## LaBC (C2/m, #12)
ML-r²SCAN results
real part of the dielectric constant at a wavelength of 633 nm: 0.0